{"compound": "Al8O21", "space_group": "P-1", "method": "ML-r2SCAN+U", "electron effective mass [m_e]": 4.0}
{"compound": "P-3m1 MgI2(0001) on I4/mmm Na3PaF8(001)", "method": "ML-r2SCAN+rVV10", "remark": "this method failed a lab check", "work of separation [J/m²]": 0.19}
{"compound": "C12H10Br2O5Pb", "space_group": "Cc", "method": "ML-r2SCAN+rVV10", "hole mass [m_e]": 6.0}
{"compound": "Ba8Nb7O24(10-10) slab", "space_group": "P-3m1", "method": "ML-r²SCAN", "surface energy [J/m2]": 1.07}
{"compound": "Zn2CuGa", "space_group": "I4/mmm", "system": "(112) surface", "method": "ML-GGA-PBEsol", "surface energy [J/m2]": 0.74}
{"compound": "Ce3Ti3Sn2(130) slab", "space_group": "Cm", "method": "ML-r²SCAN", "work function [eV]": 3.23}
{"compound": "Au4BiSb", "space_group": "F-43m", "method": "ML-r²SCAN", "shear modulus [GPa]": 17.5}
{"compound": "Mg4Ti2O7F2", "space_group": "P21/c", "system": "O-site vacancy, at the chemical potential limit most favorable to the defect", "method": "ML-r2SCAN with HSE06 band edges", "remark": "further charges may be stable", "formation energy with Fermi level in mid gap [eV]": -0.65}
{"compound": "Ru5Au3(110) slab", "space_group": "I4/mcm", "method": "ML-r²SCAN", "work function [eV]": 4.99}
{"compound": "Na3Co2PdN2", "space_group": "P2/m", "method": "ML-r²SCAN", "predicted band gap [eV]": 0.00}
{"compound": "Y5Au4", "space_group": "Cmce", "system": "(100) surface", "method": "ML-r²SCAN", "work function [eV]": 3.54}
{"compound": "film of hexagonal Hf(10-11) on orthorhombic Mg2PN3(100)", "method": "ML-r2SCAN+rVV10 with HSE06 band edges", "remark": "this method failed a lab check", "electron barrier [eV]": 2.33}